Machine-learning estimates, not calculations

{"formula": "monoclinic HfO2", "sg": "P21/c", "case": "N on O's site next to a vacancy of O", "xc": "estimated DFT-HSE06", "Eb ((N_O–V_O)[+] from N_O[−] + V_O[2+], positive = bound) [eV]": 0.85}